Predictions of a model fitted to DFT:

Cu2FeCrKF8 (space group P-3m1, trigonal) / ML-r²SCAN+U / volume per atom: 13.4 Å³ per atom